In₀.₇₅Ga₀.₂₅As/In₀.₁₈₇₅Ga₀.₈₁₂₅As₀.₅P₀.₅ heterojunction on GaP(001) by ML-HSE06+SOC (remark: this method failed a lab check) → conduction band step from In₀.₇₅Ga₀.₂₅As to In₀.₁₈₇₅Ga₀.₈₁₂₅As₀.₅P₀.₅ 0.7 eV
Ba₃Y₂O₆ (I4/mmm, tetragonal), Ce_Y defect by an ML model of the study of a defect (r2SCAN, against HSE06's band edges) (remark: further charges may be stable) → E_form (mid-gap Fermi level, growth conditions favoring the defect) -0.9 eV
ErCoIn₅ (100) surface (P4/mmm, tetragonal) by ML-r2SCAN → specific surface energy 0.9 J m⁻²
CsY₂MoSe₄ (I4/mcm, tetragonal) by ML-r2SCAN+rVV10 → B0 46 GPa
TiN(001) on top of 4H-type SiC(11−20) by ML-r2SCAN+rVV10 with HSE06 band edges → ΦBn 1.5 eV
Fe₃Sn/a-HfSiO₄ interface by ML-r2SCAN (remark: a learned potential made the glass) → unrelaxed Wad 0.3 J m⁻²
HfMg₂ScCuIr₂Os (Immm, orthorhombic) by ML-r2SCAN → plasma energy ħω_p 3.9 eV
monolayer GaSe on WSi2(110) by ML-r2SCAN+rVV10 → work per unit area to rigidly separate the interface 0.6 J m⁻²
Y₇ScZr₈N₁₆ (10-1) surface (P-1, triclinic) by ML-r2SCAN → WF 1.7 eV
P4mm BaTiO3(100) on Pnma GdAlO3(001) by ML-r2SCAN+rVV10 (remark: this method failed a lab check) → work of separation 2.2 J m⁻²
In₃Mg₂US₆ (C2/m, monoclinic) by ML-r2SCAN → me* 4 mₑ
Sc₂TiV₅CrO₁₉ (C2, monoclinic), Ti/Sc site exchange, charge: 0 by ML-r2SCAN → close anti-site pair energy 0.2 eV
C₉H₈N₄S (P-1, triclinic) by ML-r2SCAN+rVV10 → me* 6 mₑ
Mg₃TaO₂N₂ (P4/mmm, tetragonal) by ML-r2SCAN → B0 214 GPa
GdB2O4(OH) (P21) by ML-r2SCAN → effective mass of holes 6 mₑ
yttrium in aluminum at 900 K by ML-r2SCAN → GB segregation free energy -0.9 eV
crystalline Ir₃ZrN₄/a-ZrO₂ interface, with 7 O/nm² at the interface by ML-r2SCAN (remark: a learned potential made the glass) → unrelaxed Wad 3.7 J m⁻²
amorphous S72Sr28 oxynitride with 10% N by ML-r2SCAN (remark: a learned potential made the glass) → estimated band gap (tail states included) 3.7 eV
Pb₃SnGe₄Te₈ (R3m, rhombohedral) by ML-r2SCAN+rVV10 → formation energy from the elements -0.2 eV per atom
BiRuO₄ (Pc, monoclinic) by ML-r2SCAN (remark: without LO-TO splitting) → maximum zone-center phonon frequency (no LO-TO splitting) 723 cm⁻¹
GaAs0.625P0.375/GaAs on InAs(001) by ML-HSE06+SOC (remark: this method failed a lab check) → conduction band step from GaAs₀.₆₂₅P₀.₃₇₅ to GaAs -0.1 eV
NiRhZn2 (Fm-3m) by ML-r2SCAN (remark: without LO-TO splitting) → maximum zone-center phonon frequency (no LO-TO splitting) 244 cm⁻¹
glassy Ta₀.₈₃Sr₀.₀₉W₀.₀₈O₁.₆₆₁N₀.₄₉₆ by ML-r2SCAN+rVV10 (remark: a learned potential made the glass) → per-atom formation energy -2.6 eV per atom
K3ZnGa6SnAs17 (R3m) by ML-HSE06 → estimated Eg 0.9 eV